Estimates from a network trained on simulations for possibly hypothetical materials.

crystalline W3TaN4/Al2O3 interface, with 7 O/nm² at the interface; ML-r²SCAN (remark: a learned potential made the glass); unrelaxed work of separation: 3.38 J/m^2
Au3Ti/ZrO2 interface; ML-r²SCAN (remark: a learned potential made the glass); unrelaxed work of separation: 2.09 J/m^2
crystalline Sb/ZrO2 interface; ML-r²SCAN (remark: a learned potential made the glass); unrelaxed work of separation: 0.25 J/m^2
Bi3Tc/ZrO2 interface; ML-r²SCAN (remark: a learned potential made the glass); unrelaxed work of separation: 0.16 J/m^2
HfSi/HfO2 interface; ML-r²SCAN (remark: a learned potential made the glass); unrelaxed work of separation: 2.54 J/m^2
crystalline Al3W/Al2O3 interface; ML-r²SCAN (remark: a learned potential made the glass); unrelaxed work of separation: 1.75 J/m^2
largely disordered Ni3Hf on amorphous HfSiO4 with 7 O/nm² between them; ML-r²SCAN (remark: a learned potential made the glass); unrelaxed work of separation: 2.41 J/m^2
RuLu/Al2O3 interface; ML-r²SCAN (remark: a learned potential made the glass); unrelaxed work of separation: 2.97 J/m^2
crystalline ReTi/Al2O3 interface; ML-r²SCAN (remark: a learned potential made the glass); unrelaxed work of separation: 3.69 J/m^2
MoZr on amorphous SiO2; ML-r²SCAN (remark: a learned potential made the glass); unrelaxed work of separation: 2.63 J/m^2
crystalline Ir3MoN4 on amorphous ZrO2; ML-r²SCAN (remark: a learned potential made the glass); unrelaxed work of separation: 2.20 J/m^2
crystalline TaAlN2/Al2O3 interface, with 7 O/nm² at the interface; ML-r²SCAN (remark: a learned potential made the glass); unrelaxed work of separation: 4.27 J/m^2
TaTc/ZrO2 interface, with 2 O/nm² at the interface; ML-r²SCAN (remark: a learned potential made the glass); unrelaxed work of separation: 3.45 J/m^2
crystalline BeNb/HfO2 interface; ML-r²SCAN (remark: a learned potential made the glass); unrelaxed work of separation: 3.24 J/m^2
crystalline MoZr/HfSiO4 interface, with 2 O/nm² at the interface; ML-r²SCAN (remark: a learned potential made the glass); unrelaxed work of separation: 2.46 J/m^2
Ta3Lu/ZrO2 interface; ML-r²SCAN (remark: a learned potential made the glass); unrelaxed work of separation: 4.03 J/m^2
Ga3Y on amorphous HfSiO4 with 7 O/nm² between them; ML-r²SCAN (remark: a learned potential made the glass); unrelaxed work of separation: 2.20 J/m^2
NbSi/Al2O3 interface; ML-r²SCAN (remark: a learned potential made the glass); unrelaxed work of separation: 1.27 J/m^2
crystalline HfZrN2/ZrO2 interface; ML-r²SCAN (remark: a learned potential made the glass); unrelaxed work of separation: 2.41 J/m^2
TaZr/Al2O3 interface; ML-r²SCAN (remark: a learned potential made the glass); unrelaxed work of separation: 3.48 J/m^2
crystalline LuW/Al2O3 interface; ML-r²SCAN (remark: a learned potential made the glass); unrelaxed work of separation: 4.01 J/m^2
Nb3Mo/Al2O3 interface, with 7 O/nm² at the interface; ML-r²SCAN (remark: a learned potential made the glass); unrelaxed work of separation: 2.29 J/m^2
Y3Cd/Al2O3 interface; ML-r²SCAN (remark: a learned potential made the glass); unrelaxed work of separation: 3.58 J/m^2
largely disordered RuZr on amorphous SiO2; ML-r²SCAN (remark: a learned potential made the glass); unrelaxed work of separation: 3.00 J/m^2
largely disordered Ta3Ca on amorphous HfO2 with 7 O/nm² between them; ML-r²SCAN (remark: a learned potential made the glass); unrelaxed work of separation: 3.05 J/m^2
crystalline Tc on amorphous Al2O3 with 7 O/nm² between them; ML-r²SCAN (remark: a learned potential made the glass); unrelaxed work of separation: 1.62 J/m^2
crystalline Mo3Ta on amorphous HfO2 with 7 O/nm² between them; ML-r²SCAN (remark: a learned potential made the glass); unrelaxed work of separation: 2.84 J/m^2
Ta3Tl/HfO2 interface; ML-r²SCAN (remark: a learned potential made the glass); unrelaxed work of separation: 1.35 J/m^2
CrSb on amorphous Al2O3; ML-r²SCAN (remark: a learned potential made the glass); unrelaxed work of separation: 0.27 J/m^2
crystalline Mo3AlC4/HfO2 interface; ML-r²SCAN (remark: a learned potential made the glass); unrelaxed work of separation: 1.96 J/m^2
ZrW/ZrO2 interface; ML-r²SCAN (remark: a learned potential made the glass); unrelaxed work of separation: 3.84 J/m^2
crystalline Os/ZrO2 interface; ML-r²SCAN (remark: a learned potential made the glass); unrelaxed work of separation: 1.74 J/m^2